Machine-learning estimates, not calculations

{"formula": "cubic diamond (C)", "case": "As-Co pair (AsC–CoC)", "xc": "ML-estimated HSE06", "binding energy of the complex for neutral pair from neutral constituents (positive if bound) [eV]": 3.12}
{"formula": "quartz (SiO₂)", "sg": "P3₂21", "case": "Lu-Nb pair (LuSi–NbSi)", "xc": "ML-predicted HSE06", "binding energy of the complex for Lu_Si′ + Nb_Si• ⇌ (Lu_Si-Nb_Si)× (positive if bound) [eV]": 1.25}
{"formula": "wurtzite GaN", "sg": "P63mc", "case": "Ca on Ga's site next to Hf on Ga's site", "xc": "ML-predicted HSE06", "binding energy of the complex for Fermi level in the middle of the gap (positive if bound) [eV]": 0.57}
{"formula": "2H-MoS₂", "sg": "P6₃/mmc", "case": "N-Cu pair (N_S–Cuᵢ)", "xc": "ML-estimated HSE06", "binding energy of the complex for N_S′ + Cuᵢ• ⇌ (N_S-Cuᵢ)× (positive if bound) [eV]": 1.18}
{"formula": "wurtzite AlN", "case": "O-O pair (ON–ON)", "xc": "estimated HSE06", "binding energy of the complex for O_N• + O_N• ⇌ (O_N-O_N)•• (positive if bound) [eV]": -0.59}
{"formula": "diamond cubic Si", "case": "Cr-Si pair (Crᵢ–Siᵢ)", "xc": "ML-estimated HSE06", "binding energy of the complex for Crᵢ• + Siᵢ′ ⇌ (Crᵢ-Siᵢ)× (positive if bound) [eV]": 2.24}
{"formula": "MgO", "sg": "Fm-3m", "case": "Re on Mg's site next to Sc on Mg's site", "xc": "surrogate HSE06", "binding energy of the complex for Re_Mg′ + Sc_Mg• ⇌ (Re_Mg-Sc_Mg)× (positive if bound) [eV]": 0.8}
{"formula": "alpha-Al2O3", "sg": "R-3c", "case": "La on Al's site next to Nb on Al's site", "xc": "ML-HSE06", "binding energy of the complex for La_Al× + Nb_Al′′ ⇌ (La_Al-Nb_Al)′′ (positive if bound) [eV]": 0.73}
{"formula": "4H-SiC", "case": "S-Y pair (SC–YSi)", "xc": "surrogate HSE06", "binding energy of the complex for S_C•• + Y_Si× ⇌ (S_C-Y_Si)•• (positive if bound) [eV]": 0.82}
{"formula": "hafnon (HfSiO₄)", "case": "P-Sc pair (PHf–ScSi)", "xc": "ML-predicted HSE06", "binding energy of the complex for Fermi level in the middle of the gap (positive if bound) [eV]": 1.14}
{"formula": "monoclinic Ga₂O₃", "case": "Ca-vacancy pair (CaGa–VGa)", "xc": "estimated HSE06", "binding energy of the complex for Ca_Ga′ + V_Ga′ ⇌ (Ca_Ga-V_Ga)′′ (positive if bound) [eV]": 0.02}
{"formula": "c-In₂O₃", "case": "S-Ti pair (SO–TiIn)", "xc": "surrogate HSE06", "binding energy of the complex for S_O× + Ti_In• ⇌ (S_O-Ti_In)• (positive if bound) [eV]": 0.05}